Estimated by a model fitted to DFT

P42/mnm SnO2(100) on F-43m AlP(110) / ML-r2SCAN+rVV10 / work of separation: 2.2 J/m²
NaMgAs(001) [P4/nmm] grown on SnF3(100) [Fm-3m] / ML-r2SCAN+rVV10 / work of separation: 0.9 J/m²
ScAl3N4(010) [Cm] [wurtzite (11-20)] grown on GdScO3(110) [Pnma] / ML-r2SCAN+rVV10 / work of separation: 2.6 J/m²
Ti(0001)/V2O5(001) interface / ML-r2SCAN+rVV10 (remark: this method failed a lab check: a work of adhesion's change between two substrates) / work of separation: 4.8 J/m²
Rh(100) [Fm-3m] grown on YSi(111) [Cmcm] / ML-r2SCAN+rVV10 / work of separation: 4.2 J/m²
SnF4(001) [I4/mmm] grown on Pb2OClF(010) [Cmme] / ML-r2SCAN+rVV10 / work of separation: 0.2 J/m²
Fm-3m CaF2(111) on Pnnm InS(010) / ML-r2SCAN+rVV10 / work of separation: 0.5 J/m²
PdS2(001) [Pbca] grown on NaErS2(10-14) [R-3m] / ML-r2SCAN+rVV10 / work of separation: 0.5 J/m²
PbCl2(001) [Pnma] grown on KCl(100) [Fm-3m] / ML-r2SCAN+rVV10 / work of separation: 0.3 J/m²
Ba(110)/N-terminated Ta2N(−12−11) interface / ML-r2SCAN+rVV10 (remark: this method has passed no lab check, and failed one on pairs that react) / work of separation: 1.7 J/m²
LaOF(101) [P4/nmm] grown on GeTe(111) [Fm-3m] / ML-r2SCAN+rVV10 / work of separation: 0.6 J/m²
CoPt(001) [P4/mmm] grown on GaP(110) [F-43m] / ML-r2SCAN+rVV10 (remark: this method failed a lab check: work of separation) / work of separation: 3.3 J/m²
P4/mbm YB4(001) on Pm-3m YbHg(100) / ML-r2SCAN+rVV10 / work of separation: 4.3 J/m²
Zr3GeO8(101) [I-42m] grown on KHgF3(110) [Pm-3m] / ML-r2SCAN+rVV10 / work of separation: 1.8 J/m²
MnPt(101) [P4/mmm] grown on VIr3(111) [Pm-3m] / ML-r2SCAN+rVV10 / work of separation: 4.9 J/m²
LaRu2(111) [Fd-3m] grown on GaN(10-10) [P63mc] / ML-r2SCAN+rVV10 (remark: this method failed a lab check: work of separation) / work of separation: 2.3 J/m²